Rough figures, taken from calculations and perturbed at random.

The short answer is that the approximate DFT (r2SCAN) binding energy for (Mg_Hf–N_O)^{-} formed from Mg_Hf^{2-} + N_O^{+} (isolated defects minus complex) for the Mg-N pair (Mg_Hf–N_O) in ferroelectric orthorhombic HfO2 (remark: Mg_Hf–N_O(-1) has rearranged away from the named sites; the host may rearrange around Mg_Hf–N_O(-1)) is 1.1 eV.
System: a Σ17(410) grain boundary in Mo with S in hole 1 and O in hole 2; functional: approximate LDA (VASP, on a learned potential's structure); segregation energy per point defect: about -1.85 eV.
In the approximate DFT (r2SCAN) description of the F-Si pair (F_O–Si_Hf) in polar orthorhombic HfO2 (Pca2_1, no. 29), the (+/-) thermodynamic transition level above the valence band edge is 4.01 eV.
For the binding energy for (Zn_Ga–v_As)^{0} formed from Zn_Ga^{-} + v_As^{+} (isolated defects minus complex) for the Zn-vacancy pair (Zn_Ga–v_As) in zinc blende GaAs (remark: v_As can rearrange into a lower defect), the approximate DFT (r2SCAN) value is about 0.67 eV.
Using approximate hybrid DFT (HSE06), we find that the energy for Ga-site substitution in the second In0.5Ga0.5As atomic layer with respect to the main interfacial site for substitutional Mg on the Ga or In site at the In0.5Ga0.5As/InP(001) heterointerface (1.43×10¹⁴ per cm²) is about 0.03 eV.
If approximate PBE0 is used for a germanium–oxygen divacancy (v_Ge–v_O) in α-quartz GeO2 (P3_121, no. 152) (remark: the host may rearrange around v_Ge–v_O(0); v_Ge–v_O(0) may not be converged; v_Ge–v_O can rearrange into a lower defect), the resulting (0/2-) thermodynamic transition level above the valence band edge is about 4.5 eV.
The approximate r2SCAN (VASP, cutoff ev: 450, mesh ang: 32) functional places the segregation energy per point defect for a Σ11(113) grain boundary in Co with Si for its tight atom at 0.02 eV.
For N on O's site next to a vacancy of Ga in InGaZnO4 (P2/m, an ordered alloy) (remark: the host may rearrange around N_O–v_Ga(+4); N_O–v_Ga(+4) may not be converged), the metastable (4+/3+) thermodynamic transition level below the conduction band edge expected from approximate hybrid DFT (HSE06) is about 1.1 eV.
Result for La on Zr's site next to N on O's site in HfZrO4 (Pc, an ordered alloy) (remark: La_Zr–N_O(+4) has rearranged away from the named sites; La_Zr–N_O(+4) may not be converged), approximate PBE0 level, (4+/2+) thermodynamic transition level above the valence band edge: 1.20 eV.
Method: approximate hybrid DFT (HSE06); property: binding energy for (N_P–Te_P)^{+} formed from N_P^{0} + Te_P^{+} (isolated defects minus complex); structure: N on P's site next to Te on P's site in zinc-blende GaP (F-43m); value: 0.2 eV.
Note that the approximate r2SCAN+rVV10 with HSE06 band edges valence-band offset (bottom layer minus the top layer) for WSe2 on CdI2 (remark: this method failed a lab check: barrier for holes) is -1.1 eV.
Using approximate dielectric-dependent hybrid + SOC, we find that the valence-band offset (first layer minus the second layer) for a SrSn0.5Zr0.5O3/PbSnO3 heterostructure (substrate: LaLuO3(001)) is -1.0 eV.
As for the P-on-Si defect in atomic layer 2 (site 4, next to 4 Si atoms) of the Si/amorphous Pt0.50Si0.50 junction, sample 2, the change in electron Schottky barrier height with approximate HSE06 (Ansatz, unrelaxed) comes out at -0.6 eV.
For substitutional B on the Ga or In site at the In0.5Ga0.5As/InP(001) heterointerface (1.43×10¹⁴ per cm²), the E(solute at interface) − E(solute in bulk In0.5Ga0.5As) at the approximate hybrid DFT (HSE06) level of theory is -0.18 eV.
